YSF [P3m1, no. 156]
functional: ML-r2SCAN+rVV10
me*: 0.79 m_e

cesium potassium molybdenum fluoride Cs2KMo3F12 [R-3m, no. 166]
functional: ML-r2SCAN+U
me*: 1.28 m_e

C2H5K2NO6S [Pna21]
functional: ML-r2SCAN+rVV10
me*: 3.5 m_e

Cs4Sr3F10 [I4/mmm]
functional: ML-r²SCAN
me*: 0.50 m_e

yttrium indium vanadium sulfide YInV2S8 [I-4m2, no. 119]
functional: ML-r²SCAN
me*: 1.37 m_e

CsAg(BrO3)2 [C2/m, no. 12]
functional: ML-r²SCAN
me*: 2.04 m_e

silver ruthenium fluoride Ag2RuF6 [C2/m, no. 12]
functional: ML-r²SCAN
me*: 20.2 m_e

CSbN3 [Pm-3m, no. 221]
functional: ML-r²SCAN
me*: 0.39 m_e

MnTaO4 [I41]
functional: ML-r2SCAN+U
me*: 2.17 m_e

strontium calcium manganese hydride SrCa2MnH8 [P-3m1, no. 164]
functional: ML-r²SCAN
me*: 2.9 m_e

LiAl2PS2 [I-4m2, no. 119]
functional: ML-r²SCAN
me*: 0.42 m_e

GaAlSiO4 [P63, no. 173]
functional: ML-r²SCAN
me*: 1.10 m_e

copper aluminum fluoride CuAl2F8 [C2/m, no. 12]
functional: ML-r²SCAN
me*: 22.1 m_e

Li5Mn6PtPbO18 [R-3m, no. 166]
functional: ML-r²SCAN
me*: 1.64 m_e

Rb3LiPtI2Br6 [I4/mmm, no. 139]
functional: ML-r2SCAN+rVV10
me*: 0.46 m_e

niobium oxide Nb2O5 [P41212, no. 92]
functional: ML-r²SCAN
me*: 1.72 m_e